Machine-learning estimates for possibly hypothetical materials (not calculations):

## triclinic RbNaCuSi$_4$O$_{10}$ [P-1], (0 1 0) slab, from the bulk band edges
ML-r2SCAN results
valence band maximum below the vacuum level: 5.2 eV

## monoclinic Pd$_2$V$_2$O$_7$ (palladium vanadium oxide) [C2/m], (0 1 0) slab, from the bulk band edges
ML-HSE06 results
valence band maximum below the vacuum level: 7.0 eV

## Hf7TiO16 [P-1], (01-1) surface, from the bulk band edges
ML-HSE06 results
valence band maximum below the vacuum level: 7.3 eV

## AgCl [P63/mmc], (21-30) surface, from the bulk band edges
ML-r2SCAN results
valence band maximum below the vacuum level: 6.4 eV

## monoclinic Tl$_2$PdF$_4$ (thallium palladium fluoride) [C2/m], (1 0 -1) slab, from the bulk band edges
ML-r2SCAN results
valence band maximum below the vacuum level: 5.5 eV

## rhombohedral ordered CuIn$_{0.5}$Ga$_{0.5}$Se$_2$ [R-3], (0001) slab, from the bulk band edges
ML-HSE06 results
valence band maximum below the vacuum level: 5.4 eV

## orthorhombic KH$_2$VO$_4$ [Fdd2], (1 0 1) slab, from the bulk band edges
ML-r2SCAN results
valence band maximum below the vacuum level: 7.1 eV

## monoclinic ordered Bi$_2$Mo$_{0.75}$W$_{0.25}$O$_6$ [P2$_1$/m], (3 1 -1) slab, from the bulk band edges
ML-HSE06 results
valence band maximum below the vacuum level: 7.1 eV

## triclinic VCr$_2$Fe$_2$Ni$_2$Bi$_2$O$_{15}$ [P-1], (0 0 1) slab, from the bulk band edges
ML-r2SCAN+U results
valence band maximum below the vacuum level: 5.2 eV

## orthorhombic Sr$_2$SnS$_4$ (strontium tin sulfide) [Ama2], (1 0 0) slab, from the bulk band edges
ML-r2SCAN+rVV10 results
valence band maximum below the vacuum level: 5.2 eV

## orthorhombic Al$_2$Zn$_2$IrSe$_2$O$_{11}$ [Cmcm], (1 0 0) slab, from the bulk band edges
ML-r2SCAN results
valence band maximum below the vacuum level: 5.7 eV

## Y3InO6 [R-3], (14-50) surface, from the bulk band edges
ML-r2SCAN results
valence band maximum below the vacuum level: 5.5 eV